# Predictions of a model fitted to DFT

CoYb(O<sub>2</sub>)<sub>2</sub> in C2, (10-1) slab, from the bulk band edges; ML-r2SCAN; E<sub>vac</sub> − E<sub>VBM</sub> 6.51 eV
PdNi7 in Fm-3m; ML-r2SCAN; bulk modulus K 209 GPa